Output of a DFT surrogate for real and hypothetical materials.

At the ML-DFT (r2SCAN) level, Cr3Mo2Ti (Cmmm, No. 65) shows a D_calc of 7.97 g/cm^3.

At the ML-DFT (r2SCAN) level, HfRu5Cu2 (I4/mmm) shows a D_calc of 12.2 g/cm^3.

At the ML-r2SCAN+U level, Rh2CrCu3O6 (P21/m, No. 11) shows a D_calc of 6.65 g/cm^3.

At the ML-r2SCAN+rVV10 level, Zr2ThK2Se6 (C2/m, No. 12) shows a D_calc of 4.95 g/cm^3.

According to ML-r2SCAN+rVV10, Ho4GeTe3 (Cmmm, No. 65) has a D_calc of 8.42 g/cm^3.

According to ML-r2SCAN+rVV10, In3V3YPO16 (P2, No. 3) has a D_calc of 4.87 g/cm^3.

According to ML-r2SCAN+rVV10, Ag3GaTiO5 (C2/m) has a D_calc of 6.94 g/cm^3.

At the ML-DFT (r2SCAN) level, Al2Ni4Ti3 (I4/mmm, No. 139) shows a D_calc of 6.11 g/cm^3.